Estimated by a model fitted to DFT

ML-estimated r²SCAN+rVV10 gives Pmmn Ag3Sn(021) on R-3m KLaS2(10-14) (remark: this method failed a lab check: work of separation) an ideal work of separation of 0.6 J m-2.
ML-estimated r²SCAN+rVV10 predicts that P3221 SiO2(01-11) on P-4m2 Si3Ge(112) [diamond structure (110)] has an ideal work of separation of 1.9 J m-2.
ML-estimated r²SCAN+rVV10 gives C2/c Cu6Sn5(110) on Fm-3m YH2(111) an ideal work of separation of 1.6 J m-2.
ML-estimated r²SCAN+rVV10 gives Pm-3m Pd3Sn(111) on R-3 ScCl3(0001) (remark: this method failed a lab check: work of separation) an ideal work of separation of 0.3 J m-2.
ML-estimated r²SCAN+rVV10 predicts that TiSi₂(010) (Cmcm) on top of Nd₂O₂Se(0001) (remark: this method failed a lab check: work of separation) has an ideal work of separation of 1.8 J m-2.
ML-estimated r²SCAN+rVV10 predicts that Sr(0001) on top of Rb₂S₃(110) (remark: this method failed a lab check: work of separation) has an ideal work of separation of 1.9 J m-2.
ML-estimated r²SCAN+rVV10 predicts that rutile-type MgF₂(100) with a V(110) overlayer (remark: this method failed a lab check: a work of adhesion's change between two substrates) has an ideal work of separation of 0.8 J m-2.
ML-estimated r²SCAN+rVV10 gives Im-3m W(110) on P42/nmc Nb4O5(201) an ideal work of separation of 3.1 J m-2.
ML-estimated r²SCAN+rVV10 gives Sr(001) on HfN(110) (rock salt structure) (remark: this method has passed no lab check, and failed one on pairs that react) an ideal work of separation of 2.2 J m-2.
ML-estimated r²SCAN+rVV10 predicts that NaCl(110) on top of Sb₂S₃(100) has an ideal work of separation of 0.3 J m-2.
ML-estimated r²SCAN+rVV10 gives Na(100) on top of ZnSnAs₂(110) (remark: this method failed a lab check: work of separation) an ideal work of separation of 1.2 J m-2.
ML-estimated r²SCAN+rVV10 predicts that Pm-3m ScPd3(110) on Cmcm Hf3AlN(010) has an ideal work of separation of 4.4 J m-2.